Values estimated by a neural network for possibly hypothetical materials (not calculations)

According to ML-r2SCAN+rVV10, amorphous Hf0.82Zr0.18O0.979N0.68 (remark: a learned potential made the glass) has an elastic modulus of 162 GPa. At the ML-r2SCAN+rVV10 level, amorphous Ge34As20Te46 (remark: a learned potential made the glass) shows an elastic modulus of 25.8 GPa. At the ML-r2SCAN level, Co62La16Ta14Ni8 glass (remark: a learned potential made the glass; the modulus is about 15% above a fully relaxed glass's) shows an elastic modulus of 87 GPa. At the ML-r2SCAN+rVV10 level, amorphous 47ZrO2-31HfO2-13SiO2-9TiO2 (mol%) (remark: a learned potential made the glass) shows an elastic modulus of 128 GPa. According to ML-r2SCAN+rVV10, amorphous 43.5In2O3-41.7Ga2O3-14.8SnO2 (mol%) (remark: a learned potential made the glass) has an elastic modulus of 114 GPa. At the ML-r2SCAN+rVV10 level, amorphous Fe65Ga20Ta15 oxide (remark: a learned potential made the glass) shows an elastic modulus of 98 GPa. At the ML-r2SCAN+rVV10 level, amorphous 66.7WO3-33.3Al2O3 (mol%) (remark: a learned potential made the glass) shows an elastic modulus of 59 GPa. According to ML-r2SCAN+rVV10, amorphous C69H25Si6 (2.224 g/cm3) (remark: a learned potential made the glass) has an elastic modulus of 205 GPa. According to ML-r2SCAN+rVV10, amorphous La7Te30S63 (remark: a learned potential made the glass) has an elastic modulus of 17.8 GPa. According to ML-r2SCAN+rVV10, amorphous Al oxynitride with 56% N (remark: a learned potential made the glass) has an elastic modulus of 206 GPa. At the ML-r2SCAN+rVV10 level, amorphous PO1.122N0.918 (remark: a learned potential made the glass) shows an elastic modulus of 110 GPa. At the ML-r2SCAN+rVV10 level, amorphous Sn26S74 (remark: a learned potential made the glass) shows an elastic modulus of 21.7 GPa. At the ML-r2SCAN+rVV10 level, amorphous 56SiO2-44SnO2 (mol%) (remark: a learned potential made the glass) shows an elastic modulus of 75 GPa. According to ML-r2SCAN+rVV10, amorphous In56Zn26Al13Ga5 oxide (remark: a learned potential made the glass) has an elastic modulus of 107 GPa. At the ML-r2SCAN+rVV10 level, amorphous 36.1Al2O3-36.7SrO-27.2SiO2 (mol%) (remark: a learned potential made the glass) shows an elastic modulus of 83 GPa. At the ML-r2SCAN level, amorphous Si51Co27B22 (remark: a learned potential made the glass; the modulus is about 15% above a fully relaxed glass's) shows an elastic modulus of 151 GPa. According to ML-r2SCAN+rVV10, amorphous Si0.83B0.17O1.615N0.2 (remark: a learned potential made the glass) has an elastic modulus of 70 GPa. At the ML-r2SCAN+rVV10 level, amorphous 43.6SrO-11.7Al2O3-23.5SnO2-21.2TiO2 (mol%) (remark: a learned potential made the glass) shows an elastic modulus of 83 GPa. At the ML-r2SCAN+rVV10 level, amorphous 94Bi2O3-6Ga2O3 (mol%) (remark: a learned potential made the glass) shows an elastic modulus of 41.0 GPa. At the ML-r2SCAN+rVV10 level, amorphous Ga34P21Te45 (remark: a learned potential made the glass) shows an elastic modulus of 35.0 GPa. At the ML-r2SCAN level, amorphous Fe51B30Nb19 (remark: a learned potential made the glass; the modulus is about 15% above a fully relaxed glass's) shows an elastic modulus of 193 GPa. According to ML-r2SCAN+rVV10, amorphous Ge45Si30Se25 (remark: a learned potential made the glass) has an elastic modulus of 68 GPa. At the ML-r2SCAN+rVV10 level, amorphous 81SnO2-19ZnO (mol%) (remark: a learned potential made the glass) shows an elastic modulus of 124 GPa. At the ML-r2SCAN+rVV10 level, amorphous Sb51Ge5Te25Se19 (remark: a learned potential made the glass) shows an elastic modulus of 23.9 GPa.